Estimates for ideal, clean interfaces

- Im-3m Na(110) on Fdd2 Ba3P4(010): ML-r²SCAN+rVV10 (remark: this method failed a lab check: work of separation) ideal work of separation 0.46 J/m^2
- film of Cd(10-10) on CaF2(110): ML-r²SCAN+rVV10 (remark: this method failed a lab check: work of separation) ideal work of separation 0.4 J/m^2
- film of Pt(111) on SnO(001): ML-r²SCAN+rVV10 (remark: this method failed a lab check: a work of adhesion's change between two substrates) ideal work of separation 2.3 J/m^2
- film of ScPd3(111) on TmIn3(111): ML-r²SCAN+rVV10 ideal work of separation 2.73 J/m^2
- film of NbB2(10-11) on ZnGeO3(0001): ML-r²SCAN+rVV10 (remark: this method failed a lab check: work of separation) ideal work of separation 1.13 J/m^2
- Ccce AuSn4(010) on I-42d AgAlTe2(101): ML-r²SCAN+rVV10 (remark: this method failed a lab check: work of separation) ideal work of separation 0.46 J/m^2
- Sr(001) on CaTiO3(001) (orthorhombic perovskite structure): ML-r²SCAN+rVV10 (remark: this method failed a lab check: a work of adhesion's change between two substrates) ideal work of separation 1.03 J/m^2
- film of TiAl3(001) on NbIr3(110): ML-r²SCAN+rVV10 ideal work of separation 5.36 J/m^2
- I4/mmm Pa(101) on I4/mmm Gd2BiO2(001): ML-r²SCAN+rVV10 ideal work of separation 3.16 J/m^2
- R-3c Ga2O3(01-12) on Pbcn BiVO4(010): ML-r²SCAN+rVV10 ideal work of separation 1.74 J/m^2
- R-3m MoB2(10-11) on Immm Nb3B4(001): ML-r²SCAN+rVV10 ideal work of separation 4.7 J/m^2
- film of CuAu3(110) on cubic CdS(100): ML-r²SCAN+rVV10 (remark: this method failed a lab check: work of separation) ideal work of separation 1.36 J/m^2
- film of InN(10-10) on ZnWO4(110): ML-r²SCAN+rVV10 ideal work of separation 2.25 J/m^2
- Re(0001) on SnO2(100) (rutile structure): ML-r²SCAN+rVV10 (remark: this method failed a lab check: a work of adhesion's change between two substrates) ideal work of separation 2.92 J/m^2
- TiAl(101) on Sr2TiO4(001) (K2NiF4 structure): ML-r²SCAN+rVV10 (remark: this method failed a lab check: a work of adhesion's change between two substrates) ideal work of separation 1.26 J/m^2
- film of ZrRu(100) on SnO2(101): ML-r²SCAN+rVV10 (remark: this method failed a lab check: work of separation) ideal work of separation 4.53 J/m^2